Surrogate-model predictions for real and hypothetical materials (not first-principles results)

Formula	Space group	Method	Result
Fe11Sc6Ti3Zr3	P4332	ML-r²SCAN, quasi-harmonic to first order	mean linear thermal expansion coefficient at 300 K from r2SCAN 9 ppm/°C
CoAs	Fm-3m	ML-r2SCAN meta-GGA	orientation-averaged linear expansion coefficient α(300 K) 12 ppm/°C
SbHf3Te2	Immm	ML-r²SCAN+rVV10, quasi-harmonic to first order	mean linear thermal expansion coefficient at 300 K from r2SCAN 11 ppm/°C
GaLa4NSb	Cmcm	ML-r2SCAN meta-GGA	orientation-averaged linear expansion coefficient α(300 K) 11 ppm/°C